| Crystal | Space group | Case | Method | Remark | Result |
|---|---|---|---|---|---|
| dichromium pentafluoride (Cr2F5) | R-3m | (0001)-oriented surface | ML-r2SCAN | - | work function 5.02 eV |
| Fm-3m BaF2(110) on Fd-3m C(110) | - | - | ML-r2SCAN+rVV10 with HSE06 band edges | - | valence offset (film less substrate) -1.66 eV |
| Cs2RbBi | P63/mmc | vacant Rb site | ML-DD-RSH-CAM | further charges may be stable | transition level above valence band (+1/0) 0.11 eV |
| Al0.375Ga0.625As0.8125Sb0.1875/AlGaSb (Al fraction 0.5) heterojunction, pseudomorphic on GaSb(110) | - | - | ML-HSE06 + SOC | this method failed a lab check | electron barrier from the first layer into the second 0.93 eV |
| Na/H-terminated diamond (100) metal-semiconductor junction | - | - | ML-r2SCAN with HSE06 band edges | this method failed a lab check | electron barrier 4.03 eV |
| W (110)/Sr-terminated SrSnO3 (010) | - | - | ML-r2SCAN+rVV10 | this method failed a lab check | work of separation 1.22 J/m² |
| (100)-oriented La3MgMn3Si4Ru surface | Cmcm | - | ML-r2SCAN | - | work function 3.47 eV |
| amorphous Ge32As29Sn24Ta15 oxide | - | - | ML-r2SCAN+rVV10 | a learned potential made the glass | formation energy -1.87 eV/atom |
| monolayer SnS on RuO2(110) | - | - | ML-r2SCAN+rVV10 | - | unrelaxed work of separation 1.90 J/m² |
| (131)-oriented Cu3Al2VO6 surface | C2/m | - | an ML model of the study of adsorption in HSE06 (starting from r2SCAN+rVV10's structures) | - | adsorption energy of H by HSE06 0.05 eV |
| Hg0.3125Zn0.6875Se0.375Te0.625/AlAsSb (Sb fraction 0.8125) heterojunction, pseudomorphic on CdTe(001) | - | - | ML-HSE06 + SOC | this method failed a lab check | hole barrier from the first layer into the second -0.16 eV |
| Bi (0001)/Sn-terminated CaSnO3 (010) | - | - | ML-r2SCAN+rVV10 | this method failed a lab check | work of separation 0.57 J/m² |
| Hf5Ta5Fe8Co2 | P1 | - | ML-r2SCAN | - | plasma frequency 2.20 eV |
| Nb (110) grown on Bi2O2Se (101) | - | - | ML-r2SCAN+rVV10 | this method failed a lab check | work of separation 2.53 J/m² |
| LiGdMgN2 | P3m1 | - | ML-r2SCAN | - | bulk modulus 124 GPa |
| film of LiZn (111) on InGaO3 (11-20) | - | - | ML-r2SCAN+rVV10 with HSE06 band edges | this method failed a lab check | electron barrier 0.07 eV |
| Al3Sc(111) on Mo-ended MoC(0001) (tungsten carbide structure) | - | - | ML-r2SCAN+rVV10 | this method failed a lab check | work of separation 3.83 J/m² |
| RbGaSi7Se12 | R3 | - | ML-HSE06 | - | estimated band gap 3.16 eV |
| Nb2CoB2 | P4/mbm | - | ML-r2SCAN | - | energy of formation -0.64 eV/atom |
| RbIO3 (11-20)/BaO2 (001) interface | - | - | ML-r2SCAN+rVV10 with HSE06 band edges | - | valence offset (film less substrate) -0.97 eV |
| film of Ba3SnO (100) on CaAgAs (10-10) | - | - | ML-r2SCAN+rVV10 with HSE06 band edges | this method failed a lab check | electron barrier 0.06 eV |
| CsAsO3 | Pbcm | - | ML-HSE06 | - | static permittivity 6.51 |
| V2PtO4 | P4322 | - | ML-r2SCAN+U | without LO-TO splitting | top optical phonon 692 cm-1 |
| RaCdV2O7 | Pnma | - | ML-r2SCAN | - | mean electron mass 6.8 m_e |
| indium digermanate (In2Ge2O7) | P21/c | - | ML-r2SCAN | - | electronic permittivity by r2SCAN 3.60 |
| MgRuO4 | P21/c | - | ML-r2SCAN and HSE06 | - | static permittivity 25.8 |
| melt-quenched amorphous Si0.74Mg0.16Ti0.1O1.84 | - | - | ML-r2SCAN | a learned potential made the glass | estimated gap with tail states 3.18 eV |
| amorphous La0.6Ta0.4O1.9 on monolayer WSe2 | - | - | ML-r2SCAN with hybrid band edges | a learned potential made the glass; this method failed a lab check | electron barrier 2.34 eV |
| Cu3TiS4 | Pmn21 | neutral vacant Cu site, Cu-rich | ML-r2SCAN | - | defect formation energy 1.28 eV |
| (11-2)-oriented Ta8MoGa2Sn surface | C2/c | - | ML-r2SCAN | - | surface energy 2.24 J/m2 |
| (33-1)-oriented C15H16N4O2 surface | Cc | from the bulk band edges | ML-r2SCAN+rVV10 | - | ionization energy 5.40 eV |
| Sc2ZrCu3 | Pnna | - | ML-r2SCAN | - | bulk modulus 102 GPa |